Approximate values: calculated results with some random noise added.

The approximate r2SCAN value of the binding energy (positive if they attract) (Hf_Al(+1) + v_O(+1) → Hf_Al–v_O(+2)) for Hf on Al's site next to a vacancy of O in rhombohedral LaAlO3 (R-3c) is about -0.08 eV.
Checked the approximate HSE06 transition level above valence band (+5/+3) for Mg incorporated on the Ga sublattice paired with S incorporated on the O sublattice in monoclinic Ga2O3 (remark: Mg_Ga–S_O(+5) has rearranged away from the named sites; Mg_Ga–S_O(+5) may not be converged) and got 0.9 eV.
Turning to crystalline W3TiN4 on amorphous Al2O3 with 4.5 O/nm² between them (remark: a learned potential made the glass; doubtful), the approximate r2SCAN with HSE06 band edges hole barrier amounts to about 3.56 eV.
The free energy of segregation to grain boundaries that approximate r2SCAN assigns to Br dissolved in Mo at 850 K is about -1.54 eV.
For the metastable transition level below conduction band (0/-1) for N incorporated on the O sublattice paired with N incorporated on the O sublattice in zircon-type ZrSiO4, the approximate HSE06 value is 2.42 eV.
Our approximate r2SCAN estimate of the unrelaxed work of separation for InOs/ZrO2 (remark: a learned potential made the glass) is 0.0 J/m².
The approximate HSE06 (VASP, unrelaxed, k points: 2, spin orbit: False) value of the shift of the electron barrier for In substituting for Si in plane 3 (site 1, 4 Si neighbors) at the a-Ti0.50Si0.50/Si interface, sample 11 is 0.4 eV.
Method: approximate r2SCAN; property: lowest energy found relative to the nearest pair (charge -2, 4.47 Å apart); structure: C incorporated on the O sublattice paired with Si incorporated on the Hf sublattice in hafnium oxide (HfO2) (#29); value: about 0.8 eV.
The approximate r2SCAN value of the transition level above valence band (0/-1) for C incorporated on the Si sublattice paired with P incorporated on the Ge sublattice in zinc blende SiGe (compositionally ordered alloy) (remark: C_Si–P_Ge(0) can rearrange into a lower defect; C_Si–P_Ge(-1) can rearrange into a lower defect) is about 0.82 eV.
With approximate r2SCAN, the transition level above valence band (+1/0) for Al incorporated on the Si sublattice paired with As incorporated on the Si sublattice in α-quartz SiO2 (#154) is 0.2 eV.
In the approximate HSE06 description of Y on Ca's site next to a vacancy of Ca in CaF2 (Fm-3m) (remark: the host may rearrange around v_Ca(0)), the binding energy (positive if they attract) (between neutral defects) is 7.64 eV.
Within the approximate HSE06 approximation, the transition level below conduction band (-3/-4) for Ta incorporated on the Hf sublattice paired with Y incorporated on the Zr sublattice in hafnium zirconium oxide (HfZrO4) (#7, compositionally ordered alloy) (remark: some electrons of Ta_Hf–Y_Zr(-3) may be the host's own; some electrons of Ta_Hf–Y_Zr(-4) may be the host's own) takes the value 0.15 eV.
Using approximate r2SCAN, we find that the free energy of segregation to grain boundaries for Ti in Al at 600 K is about -0.43 eV.
Approximate HSE06 binding energy (positive if they attract) (between neutral defects) for Ge incorporated on the Si sublattice paired with vanadium incorporated on the Si sublattice in 4H-SiC: about 0.36 eV.
If you need the partition energy (inside AlN less inside GaN) for the AlN/GaN(0001) heterojunction with an interfacial Cu interstitial (2.85×10¹⁴ cm⁻²), approximate HSE06 gives 0.56 eV.
